However they are worded, all statements below give machine-learned estimates of the named method's results, not calculations or measurements. Some random noise has been added.

Estimated relaxed work of separation for the Pt(001)/O-terminated PdCoO2(0001) boundary decorated with a sheet density of 1.3e15 B atoms per cm² (remark: not checked against measurements) (ML-r²SCAN): about 3.69 J/m^2.
For the interface between NiAl(110) and Ti-terminated TiB2(0001) containing 8.0 B atoms per square nanometre (remark: this method has passed no lab check, and failed one on pairs that react), ML-r²SCAN+rVV10 gives the work of separation after relaxation as 4.16 J/m^2.
ML-HSE06 puts the E<sub>bind</sub> for neutral defects (positive means attraction) for the complex formed by Hf in an interstitial position and W in an interstitial position in 4H-SiC (#186) at about 3.4 eV.
If ML-r²SCAN is used for Bi occupying one Si site at the interface that Si(110) forms with Sb (remark: an idealized interface), the resulting best-site segregation energy (interface minus semiconductor interior) is -1.00 eV.
We consider interstitial Au next to interstitial Zn in hexagonal La2O3 (P-3m1), for which the ML-HSE06 pairing energy (neutral pair from neutral constituents, energy cost of separating the pair) is 4.4 eV.
Within ML-r²SCAN, the interface segregation energy (referenced to the dopant inside the semiconductor, negative if the best interface site attracts it) for Fe at an interstitial site sitting between the Sn film and the Si(001) surface (remark: an idealized interface) comes to -1.10 eV.
Estimated binding energy for neutral defects (positive = bound) for Sc on Si's site next to interstitial B in diamond cubic Si (Fd-3m) (ML-HSE06): 4.2 eV.
ML-r²SCAN+rVV10 | the Ag(001)/Al-terminated Ti2AlC(0001) boundary decorated with 7.2 atoms/nm² of P (remark: this method has passed no lab check, and failed one on pairs that react) | separation energy per unit area (after relaxation, impurity kept on the side that minimizes the energy) | 1.4 J/m^2
With exchange and correlation described by ML-r²SCAN, the interfacial segregation energy (energy at the preferred interface site, taking the semiconductor interior as zero) for one C atom in an interstitial position placed at the Lu0.8Nb0.2O1.7-on-Ge(001) interface (remark: an idealized interface; a learned potential made the glass) is -2.0 eV.
Evaluating the binding energy (positive if they attract) (between neutral defects) for a Ru interstitial complexed with an O interstitial in zinc-blende ZnSe (F-43m) with ML-HSE06 gives 1.87 eV.
The ML-HSE06 result for the pairing energy (positive = bound) for neutral pair from neutral constituents of the V_N-Ge_N complex in sinoite (disilicon dinitride oxide) is about 2.3 eV.
Result for the Au(111)-on-Nb2O5(111) interface carrying 4.0e14 atoms/cm² of C (remark: not checked against measurements), ML-r²SCAN level, work of separation (relaxed, with the impurity staying on whichever surface gives the lower energy): about 0.17 J/m^2.
